Estimates, from a fitted model

# ML-estimated static dielectric constant ε_s; ML-estimated melting point [kelvins]; ML-estimated high-frequency dielectric constant; ML-estimated formation enthalpy [eV/atom]; ML-estimated Young modulus [GPa]
Mg2Ca2Li4Ge3 | 22.6 1220 14 -0.50 77
CaBa2SeO6 | 14.1 1921 3.7 -2.5 175
InTmO3 | 12.1 2344 3.7 -3.0 176
PtCuZnO4 | 10.8 1385 5.8 -1.0 129
Ba2TaGaS6 | 23.8 1518 6.3 -1.6 62
WBiAgSO8 | 27.4 1031 4.4 -1.5 74
Mg1.24Ti0.76O2 | 11.6 2303 4.7 -3.0 278
PrTaO4 | 21.6 2146 4.6 -3.5 178
Sr3P0.73B1.27O2.76 [P63/mmc] | 11.5 1814 4.3 -2.6 95
SeGe2O6 | 9.1 1019 3.5 -1.5 83
Nb3FePd3O12 | 20.0 1473 6.5 -2.0 158
Fe4CF6O | 8.3 1167 2.7 -2.1 82
EuYb2H2Br3O4 | 10.5 1199 3.8 -2.6 66
BaO8Ta2Zr | 76 2126 4.4 -3.4 182
La0.27Sr0.73MnS3 | 15.5 1409 7.1 -1.5 69
Be0.8Zn0.2Cl2 | 4.44 571 2.7 -1.7 21.3
Tl3Al3GeSe7 | 19.0 974 6.8 -0.73 30.3
PbSn0.1Ti0.9O3 | 130 1361 5.8 -2.5 114
NiMn2Ge2O7 | 10.5 1571 3.6 -1.9 140
VCoCa2O6 [P21/c] | 19.0 1741 5.6 -2.6 189
MnSrS3 | 15.6 1293 7.5 -1.4 68
Ba3Nb2CuO9 | 35.0 2049 4.8 -2.9 176
Dy0.88Y0.12MnO3 | 18.0 2084 5.3 -3.0 189
Ni3Cs2S4 | 9.4 1277 5.3 -0.9 30.6
ScSbO4 | 14.8 2121 4.0 -2.7 256
CoBiGd2O6 | 25.1 1772 5.4 -2.5 152
Cu2P9Cd | 13.2 1045 12 -0.15 106
Sr2Cu2P2O | 16.9 1431 9 -1.3 111
Ba5P2Ta2O15 | 14.4 2005 3.4 -3.2 112
ScRbSb2O5 | 11.8 1218 3.8 -2.2 55
CdCaO8S2 | 7.9 1179 2.8 -2.0 72
Ba2HoNb0.92V0.08Ce0.018S6.04 | 33.2 1764 7.3 -2.0 76